Estimates, from a fitted model

For each compound: ML-estimated forbidden gap [eV]; ML-estimated shear modulus [gigapascals]
KYbV₄O₁₂, 2.57 30
Cd₂Ge₃C₂N₈, 3.34 34
Sb₂S₁.₃₈O₁.₆₂, 2.28 21
TiGd₄S₄O₄, 1.11 48
P₁.₉₅Si₀.₀₅Pt, 0.69 130
Rb₆SrCr₂Sb₆S₂₂, 1.58 11
Sr₃Bi₄S₉, 1.08 25
Bi₆S₁₀Ge, 1.07 20